1. LaNiAg [Pnma], (210) surface: ML-r2SCAN meta-GGA E_vac − EF 3.15 eV
2. Sr4SiGe6O18 [P42/nmc]: ML-r2SCAN meta-GGA electron effective mass 0.41 m0
3. In₀.₆₂₅Ga₀.₃₇₅As/In₀.₅₆₂₅Al₀.₄₃₇₅As₀.₈₇₅Sb₀.₁₂₅ heterojunction grown on InP(110): ML-HSE06+SOC (remark: this method failed a lab check) valence band offset of the first layer with respect to the second layer 0.03 eV
4. monoclinic KC₃O₅Cl₄H [P2₁/c]: ML-r2SCAN meta-GGA estimated band gap 3.94 eV
5. Cmcm YSi(010) on Fm-3m Cs2ZrCl6(100): ML-r2SCAN+rVV10 with HSE06 band edges (remark: this method failed a lab check) n-SBH 0.44 eV
6. NbSe(PSe4) [Cc]: ML-r2SCAN meta-GGA hole eff. mass 2.35 m0
7. monoclinic europium rhodium oxide (EuRh₂O₄) [P2₁/m]: ML-r2SCAN+U elastic shear modulus 52 GPa
8. Hg0.125Cd0.875S/In0.75Al0.25As0.4375P0.5625 on ZnTe(110): ML-HSE06+SOC (remark: this method failed a lab check) valence band offset of the first layer with respect to the second layer -0.89 eV
9. body-centered tetragonal In, dilute Cu impurity: ML-r2SCAN meta-GGA solution energy E_sol (elemental solute reference) 0.77 eV
10. In0.5625Al0.4375As0.0625P0.9375/Ge on AlAs0.8125P0.1875(001): ML-HSE06+SOC (remark: this method failed a lab check) valence band offset of the first layer with respect to the second layer -1.20 eV
11. cubic calcium zinc oxide (Ca₃₁ZnO₃₂) [Pm3̄m]: ML-r2SCAN meta-GGA average linear thermal expansion coefficient at room temperature 12.2 ×10⁻⁶ K⁻¹
12. ThZr3Sn4O16 [P21/c]: ML-HSE06 hybrid DFT estimated band gap 4.41 eV